Machine-learning estimates, not calculations

Within estimated HSE06, substitutional nitrogen on the oxygen sublattice next to a vacancy on the oxygen site in baddeleyite-type HfO2 (remark: shallow levels aren't counted) is found to have a transition level above valence band (+1/0) of 4.04 eV.